Values estimated by a neural network for materials that may not exist (not simulated directly):

With ML-r2SCAN+rVV10, we obtain for a film of Cu(111) on FeB-structured ZrSi(111) (remark: this method failed a lab check) a reversible work per unit area to separate the interface into two free surfaces of 3.0 J m⁻².
Calculations on Li(110) on TiO2-ended SrTiO3(001) (cubic perovskite structure) with ML-r2SCAN+rVV10 (remark: this method failed a lab check) yield a reversible work per unit area to separate the interface into two free surfaces of 2.0 J m⁻².
With ML-r2SCAN+rVV10, we obtain for a film of Ta(110) on fluorite-structured CdF2(111) (remark: this method failed a lab check) a reversible work per unit area to separate the interface into two free surfaces of 1.8 J m⁻².
With ML-r2SCAN+rVV10, we obtain for a film of Ca(111) on TaN(110) (rock salt type) (remark: this method failed a lab check) a reversible work per unit area to separate the interface into two free surfaces of 2.7 J m⁻².
With ML-r2SCAN+rVV10, we obtain for a film of Bi(0001) on C40-structured VSi2(11−21) (remark: this method failed a lab check) a reversible work per unit area to separate the interface into two free surfaces of 0.9 J m⁻².
Calculations on V(110) on PbO(001) (litharge structure) with ML-r2SCAN+rVV10 (remark: this method failed a lab check) yield a reversible work per unit area to separate the interface into two free surfaces of 1.1 J m⁻².
Calculations on a film of CuPd(110) on Li-terminated γ-LiAlO2-structured LiAlO2(101) with ML-r2SCAN+rVV10 (remark: this method failed a lab check) yield a reversible work per unit area to separate the interface into two free surfaces of 0.8 J m⁻².
Calculations on a film of K(110) on Ti-terminated orthorhombic perovskite-structured CaTiO3(010) with ML-r2SCAN+rVV10 (remark: this method failed a lab check) yield a reversible work per unit area to separate the interface into two free surfaces of 0.9 J m⁻².